Estimates, from a fitted model

ML-estimated atomic volume [Å³/atom]
SrNiBiF (P4/nmm) = 21
AlRh2Pb3 (#227) = 20
SbICl4F6 = 22
Y0.9Lu0.1 = 33
MnInIr = 17.1
Sr3Ga2N4 = 16.0
In2Ge0.87C0.13O5 (#36) = 12.7
PtAsSe = 18.7